Rough figures, taken from calculations and perturbed at random.

If approximate DFT (r2SCAN) is used for O migration by the interstitial mechanism in CaF2 (Fm-3m, fluorite-type, charge 0), the resulting E_mig for 3D diffusion is about 0.19 eV.
With exchange and correlation described by approximate DFT (r2SCAN), the ΔEm for migration in the (0 0 1) plane for Ag diffusing interstitially in wurtzite beryllia (P6₃mc, q=+1) (remark: In r2SCAN a form with the displaced host atom further from the guest, or the host further rearranged, lies up to 0.2 eV below the lowest compact form) is about 0.45 eV.
If you need the E_mig along [0 0 1] for the La–vacancy pair moving on the Sn sublattice in rutile stannic oxide (P4₂/mnm, q=-5) (remark: The guest and the vacancy have formal charges of one sign, so they may repel, and be kept together only by the definition), approximate hybrid DFT (HSE06) gives 3.4 eV.
When the Sc–vacancy pair moving on the In sublattice in bixbyite indium(III) oxide (Ia3̄, q=-3) is treated with approximate DFT (r2SCAN), the E_mig for 3D diffusion is 1.82 eV.
The value we adopt for the approximate DFT (r2SCAN) E_mig for 3D diffusion of the Sr–vacancy pair moving on the Ti sublattice in rutile titania (P4₂/mnm, q=-6) (remark: The guest and the vacancy have formal charges of one sign, so they may repel, and be kept together only by the definition) is about 2.47 eV.
The approximate hybrid DFT (HSE06) result for the ΔEm for migration in the (0 0 1) plane of the In–vacancy pair moving on the Y sublattice in rhombohedral yttrium oxyfluoride (R3̄m, q=-3) is about 3.20 eV.
What does approximate hybrid DFT (HSE06) give for the ΔEm for migration in the (0 0 1) plane of As diffusing interstitially in 4H-silicon carbide (P6₃mc, q=+1, unpaired electrons: 2) (remark: If the spin changes on the way, to 0 unpaired electrons, the barrier in HSE06 could be as low as 3.06 eV)? about 3.7 eV.
The approximate hybrid DFT (HSE06) value of the ΔEm for migration in the (0 0 1) plane for K diffusing interstitially in rhombohedral yttrium oxyfluoride (R3̄m, q=+1) is about 2.8 eV.
